Within ML-r2SCAN, orthorhombic CdInSiAs$_{3}$(011) (C222$_{1}$) is found to have a surface energy of 0.61 J/m2.
monoclinic Ca$_{2}$Si$_{2}$AsSeS$_{4}$ (P2$_{1}$/m) was studied in ML-HSE06, where its predicted band gap equals 0.84 eV.
hexagonal Ca$_{6}$Y$_{4}$Al$_{5}$Ge$_{15}$ (P6/mmm) was studied in ML-r2SCAN (remark: without LO-TO splitting), where its highest zone-center phonon frequency equals 369 cm-1.
V$_{2}$B$_{3}$ on top of ZnS(110) was studied in ML-r2SCAN, where its interface energy equals 1.94 J/m².